Machine-learning estimates, not calculations

the vanadium(110)/Ti-terminated titanium diboride (0001) (aluminium diboride structure) interface was studied in surrogate r2SCAN+rVV10 (remark: this method has passed no lab check, and failed one on pairs that react), where its reversible work per unit area to separate the interface into two free surfaces equals 4.9 J/m2.
P63/mmc Os(0001) on P-3m1 CaMg2N2(0001) was studied in surrogate r2SCAN+rVV10 (remark: this method failed a lab check: work of separation), where its work per unit area to separate the interface into two free surfaces equals 1.6 J/m2.
tetragonal Ta2Se(001) on rhombohedral molybdenum diboride (01-12) was studied in surrogate r2SCAN+rVV10, where its work per unit area to separate the interface into two free surfaces equals 1.2 J/m2.
Fm-3m TiN(100) on P63/mmc ZrNi3(10-10) was studied in surrogate r2SCAN+rVV10, where its work per unit area to separate the interface into two free surfaces equals 2.6 J/m2.
Within surrogate r2SCAN+rVV10, monoclinic tantalum trisulfide (10-2) on rhombohedral ScAlCO(01-12) (remark: this method failed a lab check: work of separation) is found to have a work per unit area to separate the interface into two free surfaces of 0.9 J/m2.
monoclinic magnesium tungstate (010) on orthorhombic germanium selenide (100) was studied in surrogate r2SCAN+rVV10, where its work per unit area to separate the interface into two free surfaces equals 0.3 J/m2.
cubic lanthanum hexaboride (111) on orthorhombic barium zinc oxysulfide (110) was studied in surrogate r2SCAN+rVV10 (remark: this method failed a lab check: work of separation), where its work per unit area to separate the interface into two free surfaces equals 1.2 J/m2.
cubic lanthanum(110) on orthorhombic yttrium monosilicide (001) was studied in surrogate r2SCAN+rVV10, where its work per unit area to separate the interface into two free surfaces equals 2.1 J/m2.
cubic ZrRu(111) on hcp erbium(0001) was studied in surrogate r2SCAN+rVV10, where its work per unit area to separate the interface into two free surfaces equals 3.8 J/m2.
R-3c Ga2O3(0001) on P-3c1 Mg4Ta2O9(0001) was studied in surrogate r2SCAN+rVV10, where its work per unit area to separate the interface into two free surfaces equals 2.3 J/m2.
orthorhombic ScAlN2(100) [wurtzite (11-20)] on hexagonal aluminum nitride (10-10) was studied in surrogate r2SCAN+rVV10, where its work per unit area to separate the interface into two free surfaces equals 2.1 J/m2.
I41/a CaMoO4(001) on P-3m1 Rb2PtC2(10-10) was studied in surrogate r2SCAN+rVV10, where its work per unit area to separate the interface into two free surfaces equals 0.5 J/m2.
tetragonal magnesium fluoride (100) on cubic iron monosilicide (110) was studied in surrogate r2SCAN+rVV10, where its work per unit area to separate the interface into two free surfaces equals 0.4 J/m2.
Pnma PbBr2(001) on F-43m GaAs(111)A was studied in surrogate r2SCAN+rVV10, where its work per unit area to separate the interface into two free surfaces equals 0.4 J/m2.
Within surrogate r2SCAN+rVV10, the aluminum(001)/bismuth oxychloride (001) (matlockite structure) interface (remark: this method failed a lab check: a work of adhesion's change between two substrates) is found to have a reversible work per unit area to separate the interface into two free surfaces of 0.3 J/m2.
Within surrogate r2SCAN+rVV10, cubic LaNi2(111) on cubic potassium chloride (110) (remark: this method failed a lab check: work of separation) is found to have a work per unit area to separate the interface into two free surfaces of 0.4 J/m2.
orthorhombic Zr3AlN(001) on face-centered cubic gold(111) was studied in surrogate r2SCAN+rVV10, where its work per unit area to separate the interface into two free surfaces equals 3.3 J/m2.
Within surrogate r2SCAN+rVV10, the rhodium(111)/silica(110) (rutile structure) interface (remark: this method failed a lab check: a work of adhesion's change between two substrates) is found to have a reversible work per unit area to separate the interface into two free surfaces of 1 J/m2.
Within surrogate r2SCAN+rVV10, cubic titanium nitride (100) on tetragonal titanium hydride (112) is found to have a work per unit area to separate the interface into two free surfaces of 2.7 J/m2.
hexagonal magnesium(0001) on monoclinic indium germanate (110) was studied in surrogate r2SCAN+rVV10 (remark: this method failed a lab check: work of separation), where its work per unit area to separate the interface into two free surfaces equals 2.1 J/m2.
Within surrogate r2SCAN+rVV10, γ-Ni(110) on rhombohedral nickel carbide (10-14) is found to have a work per unit area to separate the interface into two free surfaces of 4.2 J/m2.
Fm-3m HfC(100) on Pn-3m Ag2O(100) was studied in surrogate r2SCAN+rVV10 (remark: this method failed a lab check: work of separation), where its work per unit area to separate the interface into two free surfaces equals 2.4 J/m2.
Within surrogate r2SCAN+rVV10, Fd-3m SrPd2(111) on P-3m1 Ta2C(0001) is found to have a work per unit area to separate the interface into two free surfaces of 2.7 J/m2.
Within surrogate r2SCAN+rVV10, face-centered cubic palladium(100) on orthorhombic FeAl6(111) is found to have a work per unit area to separate the interface into two free surfaces of 4.7 J/m2.
cubic MgPd(110) on bcc cesium(110) was studied in surrogate r2SCAN+rVV10, where its work per unit area to separate the interface into two free surfaces equals 0.8 J/m2.
Within surrogate r2SCAN+rVV10, tetragonal zinc germanium phosphide (110) on NaCl-type sodium iodide (110) is found to have a work per unit area to separate the interface into two free surfaces of 0.3 J/m2.
t-ZrO2(001) on orthorhombic strontium stannate (010) was studied in surrogate r2SCAN+rVV10, where its work per unit area to separate the interface into two free surfaces equals 1.7 J/m2.
Within surrogate r2SCAN+rVV10, Pmc21 ScAlN2(110) [wurtzite (10-10)] on I-42d MgSiAs2(110) is found to have a work per unit area to separate the interface into two free surfaces of 1.3 J/m2.
Within surrogate r2SCAN+rVV10, A15 tungsten(111) on CsCl-type YbPd(110) is found to have a work per unit area to separate the interface into two free surfaces of 3.2 J/m2.
the nickel(111)/Ca-terminated calcium zirconate (010) (orthorhombic perovskite structure) interface was studied in surrogate r2SCAN+rVV10 (remark: this method failed a lab check: a work of adhesion's change between two substrates), where its reversible work per unit area to separate the interface into two free surfaces equals 1.4 J/m2.
Within surrogate r2SCAN+rVV10, hexagonal tantalum disilicide (10-10) on GdFeO3-type SRO(100) is found to have a work per unit area to separate the interface into two free surfaces of 3.1 J/m2.
the platinum(001)/yttrium orthoaluminate (010) (orthorhombic perovskite structure) interface was studied in surrogate r2SCAN+rVV10 (remark: this method failed a lab check: a work of adhesion's change between two substrates), where its reversible work per unit area to separate the interface into two free surfaces equals 2.4 J/m2.